Machine-learning estimates, not calculations

Task: estimate the surrogate r²SCAN+rVV10 result for Fd-3m YRh2(110) on P-6m2 TaN(11-20).
Answer: work of separation 3.8 J/m²

Q: What does surrogate r²SCAN+rVV10 give for a TiAl3(112)/NaMgF3(001) junction (remark: this method failed a lab check: work of separation)?
A: The work of separation is 0.7 J/m².

Q: What does surrogate r²SCAN+rVV10 give for an Ir(111)/RuAl2(111) junction (remark: this method failed a lab check: work of separation)?
A: The work of separation is 4.1 J/m².

Q: What does surrogate r²SCAN+rVV10 give for a WB2(0001)/MgF2(100) junction (remark: this method failed a lab check: work of separation)?
A: The work of separation is 0.8 J/m².

Task: estimate the surrogate r²SCAN+rVV10 result for an YCu5(0001)/BiI3(0001) junction (remark: this method failed a lab check: work of separation).
Answer: work of separation 0.9 J/m²

Task: estimate the surrogate r²SCAN+rVV10 result for a ZrSi(010)/Zr(10-10) junction.
Answer: work of separation 3.5 J/m²

Q: What does surrogate r²SCAN+rVV10 give for Pnma IrSi(010) on I4/mcm Ta2Si(101)?
A: The work of separation is 4.2 J/m².

Task: estimate the surrogate r²SCAN+rVV10 result for a LuIr2(110)/HfMo2(110) junction.
Answer: work of separation 6.3 J/m²

Q: What does surrogate r²SCAN+rVV10 give for a Ru(0001)/SrCl2(111) junction (remark: this method failed a lab check: work of separation)?
A: The work of separation is 0.6 J/m².

Q: What does surrogate r²SCAN+rVV10 give for Fm-3m Rh2P(111) on Fd-3m Si(110) (remark: this method failed a lab check: work of separation)?
A: The work of separation is 2.8 J/m².

Q: What does surrogate r²SCAN+rVV10 give for Fm-3m Au(110) on Ibam Ba2ZnSb2(010) (remark: this method failed a lab check: work of separation)?
A: The work of separation is 1.5 J/m².

Q: What does surrogate r²SCAN+rVV10 give for a BaWO4(112)/cubic LaAlO3(100) junction?
A: The work of separation is 1.3 J/m².

Q: What does surrogate r²SCAN+rVV10 give for I4/mmm Y2BiO2(103) on F-43m CuBr(110) (remark: this method failed a lab check: work of separation)?
A: The work of separation is 0.6 J/m².

Task: estimate the surrogate r²SCAN+rVV10 result for a Ti5Se4(110)/MgGeN2(100) junction (remark: this method failed a lab check: work of separation).
Answer: work of separation 1.4 J/m²

Q: What does surrogate r²SCAN+rVV10 give for P-6m2 ZrTe(11-20) on Fm-3m Ag(110)?
A: The work of separation is 1.3 J/m².

Q: What does surrogate r²SCAN+rVV10 give for a TaSb2(20-1)/TiN(100) junction?
A: The work of separation is 1.2 J/m².

Task: estimate the surrogate r²SCAN+rVV10 result for a Li2Te(110)/CaCrO4(100) junction.
Answer: work of separation 0.7 J/m²

Task: estimate the surrogate r²SCAN+rVV10 result for Fd-3m PrPt2(110) on Pm-3m CuAu3(110).
Answer: work of separation 3.2 J/m²

Task: estimate the surrogate r²SCAN+rVV10 result for a ZrSi2(010)/Cu3Au(111) junction.
Answer: work of separation 3 J/m²

Task: estimate the surrogate r²SCAN+rVV10 result for Pm-3m LaSn3(111) on P63/mmc Pt2B(0001).
Answer: work of separation 3 J/m²

Q: What does surrogate r²SCAN+rVV10 give for a Tl2PtCl6(111)/Bi2Te3(0001) junction?
A: The work of separation is 0.3 J/m².

Q: What does surrogate r²SCAN+rVV10 give for a Ni3Si(100)/ZnGa2Se4(100) junction (remark: this method failed a lab check: work of separation)?
A: The work of separation is 2 J/m².

Task: estimate the surrogate r²SCAN+rVV10 result for I41/amd Mo2N(100) on P-3m1 SrZn2As2(10-11) (remark: this method failed a lab check: work of separation).
Answer: work of separation 1.5 J/m²

Q: What does surrogate r²SCAN+rVV10 give for a HfW2(100)/AgIn5Se8(001) junction (remark: this method failed a lab check: work of separation)?
A: The work of separation is 2.9 J/m².

Task: estimate the surrogate r²SCAN+rVV10 result for a hexagonal YSi2(11-20)/IrGe(011) junction.
Answer: work of separation 2.3 J/m²

Task: estimate the surrogate r²SCAN+rVV10 result for a Sr3Sn2O7(100)/CuSbS2(001) junction.
Answer: work of separation 0.6 J/m²

Task: estimate the surrogate r²SCAN+rVV10 result for a FeAl6(100)/CoSn2(101) junction.
Answer: work of separation 1.8 J/m²

Q: What does surrogate r²SCAN+rVV10 give for Pm-3m SmRh(110) on P-3m1 Co2AlSi2(0001)?
A: The work of separation is 3.1 J/m².

Task: estimate the surrogate r²SCAN+rVV10 result for I4/mmm ZrAl3(101) on Pm-3m NdHg(110).
Answer: work of separation 2.2 J/m²

Q: What does surrogate r²SCAN+rVV10 give for Fm-3m Rh(110) on Pbam Ru5Si3(110)?
A: The work of separation is 4.9 J/m².

Q: What does surrogate r²SCAN+rVV10 give for an In(101)/PtSn(10-10) junction?
A: The work of separation is 1.5 J/m².

Q: What does surrogate r²SCAN+rVV10 give for a NbSi2(10-10)/Ru(10-10) junction?
A: The work of separation is 4.8 J/m².